Estimates for ideal, clean interfaces

Formula & Method & Remark & Result \\
\hline
Pd(001) on Y2Si2O7(110) (thortveitite structure) & ML-estimated r²SCAN+rVV10 & this method failed a lab check: a work of adhesion's change between two substrates & reversible work per unit area to separate the interface into two free surfaces 1.16 J m⁻² \\
P63/mmc MnAs(10-10) on Fm-3m CaS(100) & ML-estimated r²SCAN+rVV10 & this method failed a lab check: work of separation & work per unit area to separate the interface into two free surfaces 0.46 J m⁻² \\
Ir(111) bonded to W2B(101) & ML-estimated r²SCAN+rVV10 & this method has passed no lab check, and failed one on pairs that react & reversible work per unit area to separate the interface into two free surfaces 5.57 J m⁻² \\
ZrTe(10-11)/CoSi(110) & ML-estimated r²SCAN+rVV10 & - & work per unit area to separate the interface into two free surfaces 2.55 J m⁻² \\
ThNi2(0001)/hexagonal CdS(0001)A & ML-estimated r²SCAN+rVV10 & this method failed a lab check: work of separation & work per unit area to separate the interface into two free surfaces 2.12 J m⁻² \\
BaAg5(0001)/ScAl3N4(010) [wurtzite (11-20)] & ML-estimated r²SCAN+rVV10 & this method failed a lab check: work of separation & work per unit area to separate the interface into two free surfaces 1.16 J m⁻² \\
Pnnm FeP2(101) on I4/mcm KN3(112) & ML-estimated r²SCAN+rVV10 & - & work per unit area to separate the interface into two free surfaces 0.49 J m⁻² \\
CaGa4O7(100)/NbBO4(110) & ML-estimated r²SCAN+rVV10 & - & work per unit area to separate the interface into two free surfaces 1.46 J m⁻² \\
P21/m MoTe2(001) on P4/mmm TaRu(110) & ML-estimated r²SCAN+rVV10 & - & work per unit area to separate the interface into two free surfaces 1.74 J m⁻² \\
MgTe(11-20)/Cs2S3(010) & ML-estimated r²SCAN+rVV10 & - & work per unit area to separate the interface into two free surfaces 0.41 J m⁻² \\
AgScSe2(10-12)/KLaO2(0001) & ML-estimated r²SCAN+rVV10 & - & work per unit area to separate the interface into two free surfaces 0.3 J m⁻² \\
Fm-3m Cu(110) on I-42m Ag2ZnSnS4(001) & ML-estimated r²SCAN+rVV10 & this method failed a lab check: work of separation & work per unit area to separate the interface into two free surfaces 1.41 J m⁻² \\
Im-3m Ta(110) on Cmce KO(110) & ML-estimated r²SCAN+rVV10 & this method failed a lab check: work of separation & work per unit area to separate the interface into two free surfaces 3.68 J m⁻² \\
Fm-3m Co2FeAl(100) on R3m MoS2(0001) & ML-estimated r²SCAN+rVV10 & this method failed a lab check: work of separation & work per unit area to separate the interface into two free surfaces 1.97 J m⁻² \\
TiPtGe(100)/CaNb2O4(100) & ML-estimated r²SCAN+rVV10 & - & work per unit area to separate the interface into two free surfaces 1.72 J m⁻² \\
SnO2(100)/RbHoSe2(10-14) & ML-estimated r²SCAN+rVV10 & - & work per unit area to separate the interface into two free surfaces 0.72 J m⁻² \\